Surrogate-model predictions

{"formula": "orthorhombic AlInN2(110) [wurtzite (10-10)] with a monoclinic HfO2(10-1) overlayer", "xc": "estimated r²SCAN+rVV10", "work of interfacial separation [J/m^2]": 2.3}
{"formula": "Ibam Ti6Ge5(010) on I4/mmm Ba4As2O(001)", "xc": "estimated r²SCAN+rVV10", "remark": "this method failed a lab check: work of separation", "work of interfacial separation [J/m^2]": 1.1}